Output of a DFT surrogate for known or invented materials (not simulated directly)

| Formula | Space group | System | Method | Remark | Result |
|---|---|---|---|---|---|
| KVTeO6 | P-31c, trigonal | - | ML-DFT-r2SCAN | - | static dielectric constant ε0 12.3 |
| Al5SnSb3Te | P1, triclinic | neutral V_Al, μ_Al at the Al-rich limit | ML-r²SCAN+rVV10 | - | defect formation enthalpy ΔHf 2.09 eV |
| Mg6GeO8 | Fm-3m | Pm on Ge's site, in the growth that favours it most | ML-r²SCAN with HSE06 band edges | further charges may be stable | formation energy with the Fermi level at midgap 2.92 eV |
| SrTa2Si4O14 | Cmm2, orthorhombic | T = 300 K | ML-DFT-r2SCAN | - | kL (no isotope scattering) 1.97 W/m·K |
| LaMgMn4Pd4Pt2 | Cm, monoclinic | - | ML-DFT-r2SCAN | - | plasma frequency 2.49 eV |
| Zn4Cu3O8 | I4/mmm | (001) surface | ML-DFT-r2SCAN | - | γ_surf 0.71 J m⁻² |
| WSeS | P-6m2, hexagonal | - | ML-r²SCAN and r²SCAN+rVV10 | - | static dielectric constant ε0 11.5 |
| La6Te5N | C2/m, monoclinic | - | ML-DFT-PBEsol | - | estimated bandgap 0.00 eV |